These calculated values have been blurred a little, so none is exact.

For the Sn-on-Si defect in atomic layer 3 (site 4, next to 4 Si atoms) of the Si/amorphous Ti₀.₅₀Si₀.₅₀ junction, sample 15, we find the approximate HSE06+SOC change in electron Schottky barrier height to be about -0.03 eV.
The approximate r2SCAN (VASP, relaxed, spin orbit: False) value of the change in electron Schottky barrier height for Sn for Si in plane 2 (site 2, with 1 Hf and 4 Si as neighbours) at a contact of amorphous Hf0.50Si0.50 on Si, sample 3 is about 0.12 eV.
The entry for the S-on-Ge defect in atomic layer 2 (site 2, next to 4 Ge atoms) of the Ge/amorphous Ti₀.₅₀Ge₀.₅₀ junction, sample 1 records the approximate r2SCAN (VASP, relaxed) change in electron Schottky barrier height as about -0.4 eV.
Estimated change in electron Schottky barrier height for B for Si in plane 4 (site 1, with 4 Si as neighbours) at a contact of amorphous Ti0.50Si0.50 on Si, sample 14 (approximate r2SCAN (VASP, relaxed)): 0.54 eV.
Entry for the As-doped a-Ti₀.₆₂(Si,Ge)0.38/Si₀.₅Ge₀.₅ interface (sample 3, dopant on Si site 1 in layer 1, coordination 3 Ti + 2 Ge + 1 Si): approximate r2SCAN (VASP, relaxed) change in electron Schottky barrier height = -0.13 eV.
With approximate HSE06+SOC, the change in electron Schottky barrier height for Ga-doped a-Ti₀.₅₀(Si,Ge)0.50/Si₀.₅Ge₀.₅ contact sample 4 (dopant on Si site 1, plane 4, coordination: 1 Ge + 3 Si) is about 0.50 eV.
For a system consisting of P_Si in the film at the a-Ti₀.₅₀Si₀.₅₀/Si interface (sample 23, site 2, neighbors: 5 Ti, 2 Si), the approximate HSE06+SOC change in electron Schottky barrier height is about 0.1 eV.
Our approximate HSE06+SOC estimate of the change in electron Schottky barrier height for As_Si at the a-Ti₀.₅₀(Si,Ge)0.50/Si₀.₅Ge₀.₅ interface (sample 23, plane 3, site 1, coordinated by 4 Si) is about -0.59 eV.
